Machine-learning estimates, not calculations

With ML-estimated r2SCAN+rVV10, we obtain for a film of orthorhombic Y3Ge5(001) on rhombohedral Ti8C5(01-12) a work of separation of 2.36 J/m². Calculations on a film of hexagonal K3P(10-10) on cubic Ge(110) with ML-estimated r2SCAN+rVV10 yield a work of separation of 0.9 J/m². Calculations on R-3m Ti5Al2C3(0001) on P-31c Ti6O(0001) with ML-estimated r2SCAN+rVV10 yield a work of separation of 4.54 J/m². Calculations on a film of cubic BaMoO3(110) on hexagonal MgB2(10-10) with ML-estimated r2SCAN+rVV10 yield a work of separation of 2.21 J/m². With ML-estimated r2SCAN+rVV10, we obtain for Os(0001)/CaWO4(001) (remark: this method failed a lab check: a work of adhesion's change between two substrates) a work of separation of 0.87 J/m². With ML-estimated r2SCAN+rVV10, we obtain for Fm-3m TiC(100) on Ccce AuSn4(110) a work of separation of 1.45 J/m². With ML-estimated r2SCAN+rVV10, we obtain for P4/nmm AgLaOS(001) on Cmc21 Sr2Nb2O7(010) a work of separation of 0.69 J/m². With ML-estimated r2SCAN+rVV10, we obtain for a film of orthorhombic SiSe2(110) on orthorhombic Sr2In2O5(100) a work of separation of 0.55 J/m². With ML-estimated r2SCAN+rVV10, we obtain for a film of cuprite Cu2O(110) on cubic Mg3NF3(100) a work of separation of 1.72 J/m². Calculations on a film of cubic LuRh2(111) on cubic ScSe(100) with ML-estimated r2SCAN+rVV10 yield a work of separation of 2.49 J/m². With ML-estimated r2SCAN+rVV10, we obtain for a film of bcc Li(110) on tetragonal Nb21S8(110) a work of separation of 2.03 J/m². With ML-estimated r2SCAN+rVV10, we obtain for a film of hexagonal AuSn(0001) on bcc K(111) a work of separation of 1.34 J/m². With ML-estimated r2SCAN+rVV10, we obtain for a film of hexagonal Ti(10-11) on tetragonal BAsO4(100) (remark: this method failed a lab check: work of separation) a work of separation of 4.99 J/m². With ML-estimated r2SCAN+rVV10, we obtain for a film of CsCl-type YbIn(100) on cubic LaZn(111) a work of separation of 2.2 J/m². With ML-estimated r2SCAN+rVV10, we obtain for Ba(110)/SrHfO3(001) (remark: this method failed a lab check: a work of adhesion's change between two substrates) a work of separation of 0.9 J/m². With ML-estimated r2SCAN+rVV10, we obtain for a film of cubic TaN(100) on fcc Co(110) a work of separation of 2.57 J/m². Calculations on a film of bcc Li(110) on α-SnWO4(010) with ML-estimated r2SCAN+rVV10 (remark: this method failed a lab check: work of separation) yield a work of separation of 2.07 J/m². Calculations on a film of tetragonal Hf3Ge2(100) on orthorhombic Nb2C(100) with ML-estimated r2SCAN+rVV10 yield a work of separation of 3.69 J/m². With ML-estimated r2SCAN+rVV10, we obtain for a film of tetragonal W5Si3(110) on hexagonal TaSi2(10-10) a work of separation of 4.07 J/m². Calculations on a film of tetragonal ZrAl3(101) on cubic AlAs(110) with ML-estimated r2SCAN+rVV10 (remark: this method failed a lab check: work of separation) yield a work of separation of 1.7 J/m². Calculations on I41md NbP(001) on Fm-3m YSe(100) with ML-estimated r2SCAN+rVV10 yield a work of separation of 2.19 J/m². Calculations on La(001)/B-terminated YB2(0001) with ML-estimated r2SCAN+rVV10 (remark: this method has passed no lab check, and failed one on pairs that react) yield a work of separation of 4.46 J/m². Calculations on a film of β-W(100) on L12 ScRh3(100) with ML-estimated r2SCAN+rVV10 yield a work of separation of 5.83 J/m². Calculations on a film of hcp Tl(10-11) on trigonal Li2CeP2(0001) with ML-estimated r2SCAN+rVV10 (remark: this method failed a lab check: work of separation) yield a work of separation of 0.6 J/m². Calculations on C2/c PrNbO4(22-1) on R-3m RbLuS2(0001) with ML-estimated r2SCAN+rVV10 yield a work of separation of 0.24 J/m². With ML-estimated r2SCAN+rVV10, we obtain for a film of A15 Nb3Te(100) on c-BN(110) (remark: this method failed a lab check: work of separation) a work of separation of 2.05 J/m². With ML-estimated r2SCAN+rVV10, we obtain for I4/mmm TiAl3(112) on Pm-3m ScPt3(110) a work of separation of 4.62 J/m². Calculations on a film of orthorhombic Hf3AlN(001) on CsCl-type ThTe(110) with ML-estimated r2SCAN+rVV10 yield a work of separation of 2.08 J/m². Calculations on a film of hexagonal YCu5(0001) on trigonal MgBe2N2(0001) with ML-estimated r2SCAN+rVV10 (remark: this method failed a lab check: work of separation) yield a work of separation of 1.69 J/m². With ML-estimated r2SCAN+rVV10, we obtain for a film of tetragonal MoSi2(001) on rock-salt NaI(100) (remark: this method failed a lab check: work of separation) a work of separation of 0.44 J/m². With ML-estimated r2SCAN+rVV10, we obtain for Al(111)/K-terminated KMgF3(001) (remark: this method failed a lab check: a work of adhesion's change between two substrates) a work of separation of 0.31 J/m². Calculations on a film of orthorhombic BaAg2(011) on bcc W(100) with ML-estimated r2SCAN+rVV10 yield a work of separation of 2.3 J/m².